Learned estimates of DFT results for possibly hypothetical materials

Cobalt in an interstitial position in BaSn<sub>2</sub>S<sub>3</sub> (#11) was studied in an ML model of the study of a defect (r²SCAN+rVV10, against HSE06's band edges) (remark: further charges may be stable), where its ΔH<sub>f</sub> of the defect at E<sub>F</sub> = E<sub>VBM</sub> + E<sub>g</sub>/2 in its most favorable growth limit equals 1.45 eV.

Fluorine on the oxygen site in LaYTa<sub>2</sub>O<sub>8</sub> (#5) (growth conditions most conducive to defect formation) was studied in ML-r²SCAN with HSE06 band edges (remark: further charges may be stable), where its E<sub>form</sub> (E<sub>F</sub> at midgap) equals -0.68 eV.

Within an ML model of the study of a defect (r²SCAN, against HSE06's band edges), chlorine in an interstitial position in Sc<sub>2</sub>Mo<sub>3</sub>O<sub>12</sub> (#60) (remark: further charges may be stable) is found to have a ΔH<sub>f</sub> of the defect at E<sub>F</sub> = E<sub>VBM</sub> + E<sub>g</sub>/2 in its most favorable growth limit of 2.02 eV.

Within ML-r²SCAN+rVV10 with HSE06 band edges, Li on Ca's site in CaS (Fm-3m) (in the growth that favours it most) (remark: further charges may be stable) is found to have an E<sub>form</sub> (E<sub>F</sub> at midgap) of 0.15 eV.

Cd vacancy in MgZnCd3Ga2Se8 (I-4) (in the growth that favours it most) was studied in ML-r²SCAN+rVV10 with HSE06 band edges (remark: further charges may be stable), where its E<sub>form</sub> (E<sub>F</sub> at midgap) equals 1.48 eV.

Gallium on the tin site in SnS<sub>2</sub> (#186) (growth conditions most conducive to defect formation) was studied in ML-r²SCAN+rVV10 with HSE06 band edges (remark: further charges may be stable), where its E<sub>form</sub> (E<sub>F</sub> at midgap) equals 1.12 eV.

Within ML-r²SCAN with HSE06 band edges, zirconium on the lanthanum site in La<sub>2</sub>(SeO<sub>3</sub>)<sub>3</sub> (#62) (growth conditions most conducive to defect formation) (remark: further charges may be stable) is found to have an E<sub>form</sub> (E<sub>F</sub> at midgap) of 1.95 eV.

Potassium in an interstitial position in ZrWTeO<sub>8</sub> (#5) was studied in an ML model of the study of a defect (r²SCAN, against HSE06's band edges) (remark: further charges may be stable), where its ΔH<sub>f</sub> of the defect at E<sub>F</sub> = E<sub>VBM</sub> + E<sub>g</sub>/2 in its most favorable growth limit equals 0.99 eV.

Europium on the scandium site in ScAuSn (#216) (growth conditions most conducive to defect formation) was studied in ML-r²SCAN with HSE06 band edges (remark: further charges may be stable), where its E<sub>form</sub> (E<sub>F</sub> at midgap) equals 0.73 eV.

F on Se's site in GeSe2 (Fdd2) (in the growth that favours it most) was studied in ML-r²SCAN+rVV10 with HSE06 band edges (remark: further charges may be stable), where its E<sub>form</sub> (E<sub>F</sub> at midgap) equals 1.14 eV.

Nitrogen on the oxygen site in Tl<sub>3</sub>TaO<sub>4</sub> (#44) (growth conditions most conducive to defect formation) was studied in ML-r²SCAN with HSE06 band edges (remark: further charges may be stable), where its E<sub>form</sub> (E<sub>F</sub> at midgap) equals 2.97 eV.

Hydrogen in an interstitial position in NaZnAs (#62) (growth conditions most conducive to defect formation) was studied in ML-r²SCAN with HSE06 band edges (remark: further charges may be stable), where its E<sub>form</sub> (E<sub>F</sub> at midgap) equals 1.75 eV.

Lead on the aluminum site in Al<sub>4</sub>Sb<sub>3</sub>As (#215) (growth conditions most conducive to defect formation) was studied in ML-r²SCAN+rVV10 with HSE06 band edges (remark: further charges may be stable), where its E<sub>form</sub> (E<sub>F</sub> at midgap) equals 0.88 eV.

Within ML-r²SCAN+rVV10 with HSE06 band edges, As on Se's site in Ge4SeS3 (P-1) (in the growth that favours it most) (remark: further charges may be stable) is found to have an E<sub>form</sub> (E<sub>F</sub> at midgap) of 0.41 eV.

Within ML-r²SCAN+rVV10 with HSE06 band edges, vanadium on the magnesium site in MgMoTeO<sub>6</sub> (#18) (growth conditions most conducive to defect formation) (remark: further charges may be stable) is found to have an E<sub>form</sub> (E<sub>F</sub> at midgap) of 0.39 eV.

W on Na's site in Na2W4O13 (P21) (in the growth that favours it most) was studied in ML-r²SCAN with HSE06 band edges (remark: further charges may be stable), where its E<sub>form</sub> (E<sub>F</sub> at midgap) equals -1.64 eV.

Within ML-r²SCAN with HSE06 band edges, yttrium in an interstitial position in AlInO<sub>3</sub> (#148) (growth conditions most conducive to defect formation) (remark: further charges may be stable) is found to have an E<sub>form</sub> (E<sub>F</sub> at midgap) of 2.96 eV.

Within ML-r²SCAN with HSE06 band edges, samarium on the bismuth site in Bi<sub>4</sub>V<sub>2</sub>O<sub>11</sub> (#2) (growth conditions most conducive to defect formation) (remark: further charges may be stable) is found to have an E<sub>form</sub> (E<sub>F</sub> at midgap) of 0.36 eV.

Within ML-r²SCAN+rVV10 with HSE06 band edges, cadmium on the bismuth site in Bi<sub>2</sub>TeS<sub>2</sub> (#160) (growth conditions most conducive to defect formation) (remark: further charges may be stable) is found to have an E<sub>form</sub> (E<sub>F</sub> at midgap) of 0.49 eV.

Within ML-r²SCAN+rVV10 with HSE06 band edges, Se on Tl's site in Tl4RaSe7 (Pc) (in the growth that favours it most) (remark: further charges may be stable) is found to have an E<sub>form</sub> (E<sub>F</sub> at midgap) of 0.74 eV.

Yttrium on the bismuth site in LaBiO<sub>3</sub> (#14) (growth conditions most conducive to defect formation) was studied in ML-r²SCAN with HSE06 band edges (remark: further charges may be stable), where its E<sub>form</sub> (E<sub>F</sub> at midgap) equals 0.64 eV.

Tantalum in an interstitial position in W<sub>2</sub>NCl<sub>9</sub> (#14) was studied in an ML model of the study of a defect (r²SCAN+rVV10, against HSE06's band edges) (remark: further charges may be stable), where its ΔH<sub>f</sub> of the defect at E<sub>F</sub> = E<sub>VBM</sub> + E<sub>g</sub>/2 in its most favorable growth limit equals 0.62 eV.

Within an ML model of the study of a defect (r²SCAN, against HSE06's band edges), bismuth on the silicon site in Ag<sub>6</sub>SiO<sub>4</sub>(SO<sub>4</sub>) (#141) (remark: further charges may be stable) is found to have a ΔH<sub>f</sub> of the defect at E<sub>F</sub> = E<sub>VBM</sub> + E<sub>g</sub>/2 in its most favorable growth limit of 2.59 eV.

Within ML-r²SCAN with HSE06 band edges, S on Si's site in Na2SiS3 (Cmc21) (in the growth that favours it most) (remark: further charges may be stable) is found to have an E<sub>form</sub> (E<sub>F</sub> at midgap) of 1.64 eV.

Zirconium on the vanadium site in NbVO<sub>5</sub> (#14) (growth conditions most conducive to defect formation) was studied in ML-r²SCAN with HSE06 band edges (remark: further charges may be stable), where its E<sub>form</sub> (E<sub>F</sub> at midgap) equals 1.94 eV.

Nickel in an interstitial position in Al<sub>2</sub>O<sub>3</sub> (#12) was studied in an ML model of the study of a defect (r²SCAN, against HSE06's band edges) (remark: further charges may be stable), where its ΔH<sub>f</sub> of the defect at E<sub>F</sub> = E<sub>VBM</sub> + E<sub>g</sub>/2 in its most favorable growth limit equals 3.96 eV.

Within ML-r²SCAN+rVV10 with HSE06 band edges, gold in an interstitial position in In<sub>2</sub>Te<sub>3</sub> (#9) (growth conditions most conducive to defect formation) (remark: further charges may be stable) is found to have an E<sub>form</sub> (E<sub>F</sub> at midgap) of 0.84 eV.

Within ML-r²SCAN with HSE06 band edges, palladium on the zinc site in Cd<sub>3</sub>ZnS<sub>4</sub> (#215) (growth conditions most conducive to defect formation) (remark: further charges may be stable) is found to have an E<sub>form</sub> (E<sub>F</sub> at midgap) of 1.33 eV.

O on P's site in NaMgP (P4/nmm) (in the growth that favours it most) was studied in ML-r²SCAN with HSE06 band edges (remark: further charges may be stable), where its E<sub>form</sub> (E<sub>F</sub> at midgap) equals 1.52 eV.

Within ML-r²SCAN with HSE06 band edges, phosphorus on the gallium site in Ga<sub>3</sub>AlP<sub>4</sub> (#215) (growth conditions most conducive to defect formation) (remark: further charges may be stable) is found to have an E<sub>form</sub> (E<sub>F</sub> at midgap) of 1.89 eV.

Yttrium on the iodine site in Y(IO<sub>3</sub>)<sub>3</sub> (#14) (growth conditions most conducive to defect formation) was studied in ML-r²SCAN+rVV10 with HSE06 band edges (remark: further charges may be stable), where its E<sub>form</sub> (E<sub>F</sub> at midgap) equals 2.36 eV.

Nitrogen on the oxygen site in ZnTiO<sub>3</sub> (#148) (growth conditions most conducive to defect formation) was studied in ML-r²SCAN with HSE06 band edges (remark: further charges may be stable), where its E<sub>form</sub> (E<sub>F</sub> at midgap) equals 2.14 eV.